Estimates, from a fitted model

Columns: ML-estimated stiffness coefficient C13 [GPa]; ML-estimated highest phonon frequency [cm⁻¹]; ML-estimated thermal conductivity κ [W/(m K)]; ML-estimated formation enthalpy [eV/atom]
Pt0.2Pd0.8, 180 220 61 -0.02
ZnS3, 16 490 2.25 -0.45
Mn2.35Sn1.65, 30 250 6.5 -0.09
Sc0.92Mg0.08, 31 250 9.8 -0.12
Mg0.982Ti0.018O2H2 (space group P-3m1), 9 4000 14.3 -1.93
Ti0.99Au0.01B1.97, 100 890 107 -1.09
Fe0.95Ga0.05F2, 90 520 3.80 -2.49
LiSb14Mo6, 55 300 3.42 -0.14
Sr(HO)2, 10 3900 8.1 -2.01
BrN3, 4.0 1800 2.48 0.68
Ca5Sb4, 20 220 1.20 -1.09
BePAsH4O4, 15 2800 1.94 -1.41
Ir5SnB2 (space group I4/mcm), 230 570 13.4 -0.24